Estimates for ideal, clean interfaces

With estimated r2SCAN+rVV10, we obtain for a Fdd2 Ba₃P₄(010)/Immm LiC(101) junction an interface separation energy of 0.58 J m⁻².

With estimated r2SCAN+rVV10, we obtain for I4/mcm CoSn2(110) on R-3c Ga2O3(10-11) (remark: this method failed a lab check: work of separation) an interface separation energy of 1.66 J m⁻².

Calculations on Fd-3m Bi2Ir2O7(100) on P63mc AlN(11-20) with estimated r2SCAN+rVV10 (remark: this method failed a lab check: work of separation) yield an interface separation energy of 2.06 J m⁻².

With estimated r2SCAN+rVV10, we obtain for a P6₃/mmc Ti(0001)/Cmcm CaAg(010) junction an interface separation energy of 1.99 J m⁻².

With estimated r2SCAN+rVV10, we obtain for a R3̄m MoB₂(011̄2)/Fd3̄m LaPt₂(110) junction an interface separation energy of 3.06 J m⁻².

With estimated r2SCAN+rVV10, we obtain for a P6₃/mmc TaS₂(0001)/P6̄m2 WC(101̄1) junction an interface separation energy of 2.08 J m⁻².

With estimated r2SCAN+rVV10, we obtain for Co(0001) on HfGeO4(112) (scheelite structure) (remark: this method failed a lab check: a work of adhesion's change between two substrates) a work of interfacial separation per unit area of 1.9 J m⁻².

With estimated r2SCAN+rVV10, we obtain for a P6/mmm NbAu₂(101̄0)/R3̄m PdCoO₂(011̄2) junction an interface separation energy of 3.92 J m⁻².

Calculations on an I4/mmm Sr₂TiO₄(001)/Fm3̄m KH(110) junction with estimated r2SCAN+rVV10 yield an interface separation energy of 0.49 J m⁻².

Calculations on a Pnna GeAsSe(001)/P4₁2₁2 SiO₂(001) junction with estimated r2SCAN+rVV10 yield an interface separation energy of 0.22 J m⁻².

With estimated r2SCAN+rVV10, we obtain for a film of Cu(001) on PtCoO₂(011̄2) (remark: this method has passed no lab check, and failed one on pairs that react) a work of interfacial separation per unit area of 2.4 J m⁻².

With estimated r2SCAN+rVV10, we obtain for a Fm3̄m ScB₁₂(111)/Pm3̄m VIr₃(111) junction an interface separation energy of 6.1 J m⁻².

Calculations on a film of Ta(110) on YTaO₄(1̄11) with estimated r2SCAN+rVV10 (remark: this method failed a lab check: a work of adhesion's change between two substrates) yield a work of interfacial separation per unit area of 1.97 J m⁻².

With estimated r2SCAN+rVV10, we obtain for a P6₃/mmc Ti₂InN(0001)/P6/mmm YbSi₂(101̄1) junction an interface separation energy of 3.5 J m⁻².

With estimated r2SCAN+rVV10, we obtain for a R3̄m Ba₃As₂O₈(0001)/P4/nmm NdOBr(001) junction an interface separation energy of 0.24 J m⁻².

Calculations on a Pnnm CrB₄(100)/F4̄3m InAs(110) junction with estimated r2SCAN+rVV10 (remark: this method failed a lab check: work of separation) yield an interface separation energy of 2.2 J m⁻².

Calculations on a film of Co(0001) on Sr-terminated SrSnO₃(010) with estimated r2SCAN+rVV10 (remark: this method failed a lab check: a work of adhesion's change between two substrates) yield a work of interfacial separation per unit area of 1.1 J m⁻².

Calculations on a Pm3̄m NbO(110)/Ima2 Ca₂Al₂O₅(010) junction with estimated r2SCAN+rVV10 (remark: this method failed a lab check: work of separation) yield an interface separation energy of 1.75 J m⁻².

Calculations on a C2/m MnPS₃(001)/Pnnm OsP₂(010) junction with estimated r2SCAN+rVV10 yield an interface separation energy of 0.38 J m⁻².

Calculations on Pnma PdSi(111) on R-3m PtTe(0001) with estimated r2SCAN+rVV10 yield an interface separation energy of 1.11 J m⁻².

With estimated r2SCAN+rVV10, we obtain for a Fm3̄m VH₂(110)/P6₃/mmc Ho(0001) junction an interface separation energy of 2.84 J m⁻².

Calculations on a Fm3̄m VN(100)/R3̄m CuGaO₂(112̄0) junction with estimated r2SCAN+rVV10 (remark: this method failed a lab check: work of separation) yield an interface separation energy of 1.38 J m⁻².

With estimated r2SCAN+rVV10, we obtain for an I4̄ Cu₂ZnSnS₄(001)/Pa3̄ RuS₂(100) junction an interface separation energy of 1.21 J m⁻².

Calculations on a Fm3̄m NdSe(100)/Fd3̄m ZnGa₂O₄(100) junction with estimated r2SCAN+rVV10 (remark: this method failed a lab check: work of separation) yield an interface separation energy of 2.5 J m⁻².